Neural-network predictions for known or invented materials.

orthorhombic Co<sub>3</sub>Ni<sub>9</sub>Pd<sub>2</sub>Pt<sub>6</sub> in No. 47 by ML-r2SCAN => Debye velocity 2.90 km s⁻¹
rhombohedral Nb<sub>6</sub>BiS<sub>8</sub> in No. 148 by ML-r2SCAN => ρ × λ (best axis) 22.3 ×10⁻¹⁶ Ω m²